Output of a DFT surrogate

[ML-r2SCAN] Cr₂Pb (C2/m), (101) surface: γ_surf = 0.78 J m-2
[ML-r2SCAN] NaLi2Ca2TeAs3 (I41/acd), (101) surface: γ_surf = 0.55 J m-2
[ML-r2SCAN] CoNb₄Se₄ (C2/m), (110) surface: γ_surf = 0.48 J m-2
[ML-r2SCAN] AuLa₇Pt₄ (Cmmm), (100) surface: γ_surf = 0.74 J m-2